ML-estimated ε_0 of barium zirconium selenide at 300 K: 39.3
SmRbCdS3 displays an ML-estimated band gap of 2.9 electron volts.
The room-temperature ML-estimated highest phonon frequency of Ag2GeS4Pt is 381 cm⁻¹.
Furthermore, Mo0.99Pt0.01S2 exhibits an ML-estimated band gap of 1.96 eV.